About these data: all values are estimated by a machine-learned model of the named method and are neither calculated nor measured. Some random noise has been added.

Using surrogate DFT (r2SCAN), we find that the work of separation after relaxation for B-terminated CuAl2-structured Ta2B (001) covered first with sulfur at an areal density of 14.2 nm^-2 and then with La (111) (remark: not checked against measurements) is 0.1 J m⁻².
At the surrogate DFT (r2SCAN) level, the segregation energy (negative when the best interface site is more stable than a site inside the semiconductor) for boron on the Si sublattice at the interface that SiGe (001) forms with AuGa (relaxed from COD 9008926) (remark: an idealized interface) is about 0.1 eV.
The binding energy (positive if they attract) (between neutral defects) obtained with surrogate hybrid DFT (HSE06) for a pair made of a substitutional Zr impurity at the Al site and a substitutional P impurity at the N site in wurtzite AlN (P63mc) is 0.5 eV.
Our surrogate hybrid DFT (HSE06) estimate of the binding energy (positive means attraction) for neutral defects for a defect pair of an interstitial Ni atom and substitutional C on the Ge site in tetragonal GeO2 is 3.18 eV.
The surrogate DFT (r2SCAN) prediction for the dopant segregation energy of substitutional boron at the junction of RhIn and Si (001) (remark: an idealized interface) is -0.85 eV.
At the surrogate r²SCAN+rVV10 level, the relaxed work of separation for an interface holding nitrogen at an areal density of 5.8 nm^-2 between CuPd (110) and fluorite-structured PbF2 (111) (remark: this method failed a lab check: a work of adhesion's change between two substrates) is about 0.4 J m⁻².
When selenium occupying one Si site at the junction of Cr3Si (A15) and Si (110) (remark: an idealized interface) is treated with surrogate DFT (r2SCAN), the energy of segregation (dopant at the optimal interface site minus dopant in the semiconductor) is -2.4 eV.
In the case of As<sub>Sb</sub>-S<sub>i</sub> in GaSb (gallium(III) antimonide), the E<sub>b</sub> for neutral defects (positive if bound) from surrogate hybrid DFT (HSE06) is about 0.3 eV.
With surrogate hybrid DFT (HSE06), the binding energy (positive if they attract) (between neutral defects) for interstitial Pd next to interstitial Ti in cubic Sc2O3 (Ia-3) is 1.4 eV.
